Estimates for ideal, clean interfaces

surrogate r²SCAN+rVV10 gives Pt(111) [Fm-3m] on an Yb(100) [Fm-3m] substrate a work of separation of 4 J/m².

surrogate r²SCAN+rVV10 gives P6/mmm La10Si8O3(10-10) on Fd-3m ZrW2(111) a work of separation of 3.42 J/m².

surrogate r²SCAN+rVV10 gives Im-3m Ta(100) on I-42d AgAlSe2(110) (remark: this method failed a lab check: work of separation) a work of separation of 2.72 J/m².

surrogate r²SCAN+rVV10 predicts that TiB(001) [Pnma] on a GaN(100) [F-43m] substrate (remark: this method failed a lab check: work of separation) has a work of separation of 5.16 J/m².

surrogate r²SCAN+rVV10 gives the Ga(010)–ScB2(10−11) interface (remark: this method has passed no lab check, and failed one on pairs that react) a work of separation of 2.31 J/m².

surrogate r²SCAN+rVV10 predicts that V2AlC(0001) [P63/mmc] on a Ti2GaN(0001) [P63/mmc] substrate has a work of separation of 5.56 J/m².

surrogate r²SCAN+rVV10 gives TiAl(001) [P4/mmm] on a Nb2C(100) [Pnma] substrate a work of separation of 4.12 J/m².

surrogate r²SCAN+rVV10 gives Pt3Te4(0001) [R-3m] on a Ru5Si3(010) [Pbam] substrate a work of separation of 1.54 J/m².

surrogate r²SCAN+rVV10 predicts that AgGaTe2(110) [I-42d] on a Sr2NI(10-14) [R-3m] substrate has a work of separation of 0.67 J/m².

surrogate r²SCAN+rVV10 gives K2SiF6(111) [Fm-3m] on a LaBO3(011) [Pnma] substrate a work of separation of 0.68 J/m².

surrogate r²SCAN+rVV10 predicts that Co(0001) on SrMoO3(110) (cubic perovskite structure) (remark: this method has passed no lab check, and failed one on pairs that react) has a work of separation of 2.04 J/m².

surrogate r²SCAN+rVV10 gives Pt6Si5(001) [P21/m] on a FeAl3Si2(001) [Pbcn] substrate a work of separation of 3.52 J/m².

surrogate r²SCAN+rVV10 predicts that Pnma ZrGe(110) on P42/mnm ZnF2(100) (remark: this method failed a lab check: work of separation) has a work of separation of 1.31 J/m².

surrogate r²SCAN+rVV10 predicts that Cu3Sn(001) [Pmmn] on a NiS(11-20) [R3m] substrate has a work of separation of 1.44 J/m².

surrogate r²SCAN+rVV10 gives TaMoN(001) [P4/nmm] on a Ba2ZnSb2(010) [Ibam] substrate (remark: this method failed a lab check: work of separation) a work of separation of 0.98 J/m².

surrogate r²SCAN+rVV10 gives TiAlN2(110) [P4/mmm] [rock salt (100)] on a TiSe2(0001) [P-3m1] substrate a work of separation of 1.21 J/m².